| compound | space group | functional | remark | result |
|---|---|---|---|---|
| monoclinic CoZrSi3 | P2/m | ML-r²SCAN | - | plasma frequency 3.34 eV |
| monoclinic WZr3Ge4O12 | Pm | ML-r²SCANh | - | electronic permittivity 5.05 |
| amorphous HfSiO4 covered by WCd | - | ML-r²SCAN | a learned potential made the glass; this method failed a lab check | effective work function 4.06 eV |
| La2Sn5/Si(110) Schottky contact | - | ML-r²SCAN | - | interface energy 0.60 J/m² |
| rhombohedral LuGd3Ge4O14 | R-3m | ML-HSE06 | - | electronic permittivity 3.99 |
| film of trigonal GeO2(01-11) on anti-Ruddlesden-Popper Ca4P2O(001) | - | ML-r²SCAN+rVV10 | this method failed a lab check | work of separation 1.99 J/m² |
| Ba2IrCuV | P4/mmm | ML-r²SCAN+rVV10 | - | formation energy -0.04 eV per atom |
| Ti(0001)/1L-h-BN contact | - | ML-r²SCAN+rVV10 | - | unrelaxed work of separation 1.80 J/m² |